Hf3Sc2AlSi3Ni6 (space group P4mm) by ML-r²SCAN => shear modulus G 79 GPa
tetragonal GeO2 (100) covered by CaWO4 (001) by ML-r²SCAN+rVV10 with HSE06 band edges => valence band offset ΔEv (positive if lower in the substrate) 0.05 eV